{"compound": "Rh dissolved in Ru at 400 K", "method": "ML-r2SCAN", "grain boundary segregation free energy [eV]": -0.20}